| formula | theory | remark | electron barrier [eV] |
|---|---|---|---|
| Zr2Rh on In2AsP(001) | ML-r2SCAN with HSE06 band edges | this method failed a lab check | -0.13 |
| Pd2As on Ga2AsSb(001) | ML-r2SCAN with HSE06 band edges | this method failed a lab check | 0.22 |
| IrGa in contact with O-terminated diamond (100) | ML-r2SCAN with HSE06 band edges | this method failed a lab check | 3.37 |
| Pd3P in contact with Si (100) | ML-r2SCAN with HSE06 band edges | this method failed a lab check | 0.57 |
| Cu3Se2 in contact with diamond (100) | ML-r2SCAN with HSE06 band edges | this method failed a lab check | 4.13 |
| NbCr2 on InGaP2(110) | ML-r2SCAN with HSE06 band edges | this method failed a lab check | 0.77 |
| Ir2Si in contact with ZnO (0001) | ML-r2SCAN with HSE06 band edges | this method failed a lab check | -0.58 |
| ScIn3 in contact with ZnO (000-1) | ML-r2SCAN with HSE06 band edges | this method failed a lab check | 0.12 |
| Ti2In5 in contact with GaN (000-1) | ML-r2SCAN with HSE06 band edges | this method failed a lab check | 0.89 |
| K in contact with 3C-SiC (100) | ML-r2SCAN with HSE06 band edges | this method failed a lab check | 0.77 |
| LaS in contact with H-terminated diamond (100) | ML-r2SCAN with HSE06 band edges | this method failed a lab check | 3.90 |
| YSb on AlGaN2(10-10) | ML-r2SCAN with HSE06 band edges | this method failed a lab check | 1.79 |
| VPt3 in contact with GaN (0001) | ML-r2SCAN with HSE06 band edges | this method failed a lab check | 1.22 |
| VGe2 in contact with 6H-SiC (0001) | ML-r2SCAN with HSE06 band edges | this method failed a lab check | 1.14 |
| VP in contact with Ge (110) | ML-r2SCAN with HSE06 band edges | this method failed a lab check | 0.59 |
| ScRu in contact with Si (100) | ML-r2SCAN with HSE06 band edges | this method failed a lab check | 0.24 |
| LaRh3 in contact with CdTe (001) | ML-r2SCAN with HSE06 band edges | this method failed a lab check | 0.00 |
| Au on GaN(000-1) | ML-r2SCAN with HSE06 band edges | this method failed a lab check | 2.06 |
| HfAl3 on N-terminated diamond(110) | ML-r2SCAN with HSE06 band edges | this method failed a lab check | 2.47 |
| YSb on Si(111), with segregated C | ML-r2SCAN with HSE06 band edges | this method failed a lab check | 0.43 |
| LuSi in contact with InAs (110) | ML-r2SCAN with HSE06 band edges | this method failed a lab check | -0.54 |
| Nb3Au in contact with Ga2AsP (110) | ML-r2SCAN with HSE06 band edges | this method failed a lab check | 0.98 |
| WN in contact with BeTe (001) | ML-r2SCAN with HSE06 band edges | this method failed a lab check | 1.97 |
| Ta2C in contact with BP (001) | ML-r2SCAN with HSE06 band edges | this method failed a lab check | 0.94 |